Values estimated by a neural network for known or invented materials (not simulated directly):

Calculations on the Fm3̄m Cs₂TeBr₆ (100)/P4₂/mnm SnO₂ (110) heterointerface, lattice match 2 with ML-r2SCAN+rVV10 with HSE06 band edges yield a valence band offset ΔEv (positive if lower in SnO₂) of 1.8 eV.
With ML-r2SCAN+rVV10 with HSE06 band edges, we obtain for Fm-3m TmN(100) on P3221 SiO2(10-10) (remark: 4f levels left out) a valence band offset ΔEv (positive if lower in SiO₂) of 3.1 eV.
With ML-r2SCAN+rVV10 with HSE06 band edges, we obtain for the 4H SiC (112̄0)/R3̄ CaSnF₆ (112̄0) heterointerface a valence band offset ΔEv (positive if lower in CaSnF₆) of 5.2 eV.
With ML-r2SCAN+rVV10 with HSE06 band edges, we obtain for the F4̄3m BP (110)/P4₂/nmc HfO₂ (001) heterointerface a valence band offset ΔEv (positive if lower in HfO₂) of 4.1 eV.
With ML-r2SCAN+rVV10 with HSE06 band edges, we obtain for the F4̄3m AlAs (110)/C2/m As₂Te₃ (201) heterointerface a valence band offset ΔEv (positive if lower in As₂Te₃) of -0.3 eV.
With ML-r2SCAN+rVV10 with HSE06 band edges, we obtain for the Fm3̄m LiH (100)/P4/nmm BaZrN₂ (001) heterointerface a valence band offset ΔEv (positive if lower in BaZrN₂) of -0.8 eV.
Calculations on the R3̄m GeSb₂Te₄ (0001)/I4/mmm Ca₂ZnN₂ (001) heterointerface, lattice match 2 with ML-r2SCAN+rVV10 with HSE06 band edges yield a valence band offset ΔEv (positive if lower in Ca₂ZnN₂) of -0.1 eV.
With ML-r2SCAN+rVV10 with HSE06 band edges, we obtain for the R3̄c LaAlO₃ (101̄4)/P3₂21 SiO₂ (011̄1) heterointerface a valence band offset ΔEv (positive if lower in SiO₂) of 1.4 eV.
With ML-r2SCAN+rVV10 with HSE06 band edges, we obtain for the I4₁/a CaMoO₄ (001)/Fd3̄m Si (110) heterointerface, lattice match 2 a valence band offset ΔEv (positive if lower in Si) of -3.9 eV.
With ML-r2SCAN+rVV10 with HSE06 band edges, we obtain for the Fm3̄m SnF₃ (100)/Cmcm CaSO₄ (100) heterointerface a valence band offset ΔEv (positive if lower in CaSO₄) of 0.9 eV.
With ML-r2SCAN+rVV10 with HSE06 band edges, we obtain for the P6₃mc ZnS (0001)A [4H polytype]/C2/c BiVO₄ (110) heterointerface a valence band offset ΔEv (positive if lower in BiVO₄) of 0.6 eV.
Calculations on the I4₁/amd ZrSiO₄ (110)/I4/mmm Sr₄P₂O (101) heterointerface with ML-r2SCAN+rVV10 with HSE06 band edges yield a valence band offset ΔEv (positive if lower in Sr₄P₂O) of -4.7 eV.
Calculations on Cmc21 BaZnF4(010) on Fm-3m K2PdCl6(110) with ML-r2SCAN+rVV10 with HSE06 band edges yield a valence band offset ΔEv (positive if lower in K₂PdCl₆) of -0.9 eV.
With ML-r2SCAN+rVV10 with HSE06 band edges, we obtain for the R3̄ MgPdF₆ (0001)/Pnma TcP₃ (100) heterointerface a valence band offset ΔEv (positive if lower in TcP₃) of -3.0 eV.
With ML-r2SCAN+rVV10 with HSE06 band edges, we obtain for the R3̄ ZnTiO₃ (0001)/P6₃22 BaAl₂O₄ (0001) heterointerface a valence band offset ΔEv (positive if lower in BaAl₂O₄) of -0.2 eV.
With ML-r2SCAN+rVV10 with HSE06 band edges, we obtain for the P4₂/nmc ZrO₂ (100)/Pm3̄m BaSnO₃ (100) heterointerface, lattice match 2 a valence band offset ΔEv (positive if lower in BaSnO₃) of -0.3 eV.
Calculations on the R3̄m Sb₂Te₂Se (0001)/Pn3̄m Cu₂O (110) heterointerface with ML-r2SCAN+rVV10 with HSE06 band edges yield a valence band offset ΔEv (positive if lower in Cu₂O) of 0.3 eV.
Calculations on the Pnnm CaCl₂ (110)/Pm3̄m SrTiO₃ (110) heterointerface, lattice match 2 with ML-r2SCAN+rVV10 with HSE06 band edges yield a valence band offset ΔEv (positive if lower in SrTiO₃) of -0.6 eV.
With ML-r2SCAN+rVV10 with HSE06 band edges, we obtain for the P3̄m1 BaMg₂As₂ (0001)/R3̄c Al₂O₃ (011̄2) heterointerface, lattice match 2 a valence band offset ΔEv (positive if lower in Al₂O₃) of 3.9 eV.
Calculations on R-3 ZnPtF6(01-12) on Pnma GdScO3(100) with ML-r2SCAN+rVV10 with HSE06 band edges (remark: 4f levels left out) yield a valence band offset ΔEv (positive if lower in GdScO₃) of -1.0 eV.
Calculations on P21/c Ba2TiO4(001) on P4/nmm BiOF(001) with ML-r2SCAN+rVV10 with HSE06 band edges yield a valence band offset ΔEv (positive if lower in BiOF) of 1.1 eV.
Calculations on the Cmcm Sr₃Sn₂O₇ (100)/P3̄m1 CaO₂H₂ (0001) heterointerface with ML-r2SCAN+rVV10 with HSE06 band edges yield a valence band offset ΔEv (positive if lower in CaO₂H₂) of 1.2 eV.
Calculations on the P6₃/mmc MoS₂ (0001)/P6₃/m Si₃N₄ (101̄0) heterointerface, lattice match 2 with ML-r2SCAN+rVV10 with HSE06 band edges yield a valence band offset ΔEv (positive if lower in Si₃N₄) of 0.6 eV.
With ML-r2SCAN+rVV10 with HSE06 band edges, we obtain for Fm-3m RbCl(100) on R-3m YOF(0001) a valence band offset ΔEv (positive if lower in YOF) of -0.1 eV.
With ML-r2SCAN+rVV10 with HSE06 band edges, we obtain for R-3c Al6Ge5(10-11) on Cmc21 Cs2S3(110) a valence band offset ΔEv (positive if lower in Cs₂S₃) of 0.9 eV.
Calculations on the Fm3̄m ZrO₂ (111)/Fd3̄m Y₂Ti₂O₇ (110) heterointerface with ML-r2SCAN+rVV10 with HSE06 band edges yield a valence band offset ΔEv (positive if lower in Y₂Ti₂O₇) of 0.3 eV.
Calculations on the I4/mmm Dy₂O₂Te (103)/P6₃mc CdSe (112̄0) heterointerface with ML-r2SCAN+rVV10 with HSE06 band edges (remark: 4f levels left out) yield a valence band offset ΔEv (positive if lower in CdSe) of 0.8 eV.
With ML-r2SCAN+rVV10 with HSE06 band edges, we obtain for the Fm3̄m KF (100)/F4̄3m SiC (100) heterointerface a valence band offset ΔEv (positive if lower in SiC) of -3.6 eV.
Calculations on the P4̄m2 CdZnTe₂ (100) [zincblende (110)]/Pnma CaTiO₃ (010) heterointerface, lattice match 4 with ML-r2SCAN+rVV10 with HSE06 band edges yield a valence band offset ΔEv (positive if lower in CaTiO₃) of 2.8 eV.
Calculations on the Fm3̄m BaF₂ (110)/I4₁/amd YVO₄ (100) heterointerface with ML-r2SCAN+rVV10 with HSE06 band edges yield a valence band offset ΔEv (positive if lower in YVO₄) of -1.6 eV.
With ML-r2SCAN+rVV10 with HSE06 band edges, we obtain for the F4̄3m BeS (110)/Pn3̄m Cu₂O (111) heterointerface, lattice match 2 a valence band offset ΔEv (positive if lower in Cu₂O) of -1.3 eV.
With ML-r2SCAN+rVV10 with HSE06 band edges, we obtain for the Cmm2 V₂MoO₈ (010)/Fm3̄m Mg₂Sn (111) heterointerface a valence band offset ΔEv (positive if lower in Mg₂Sn) of -2.1 eV.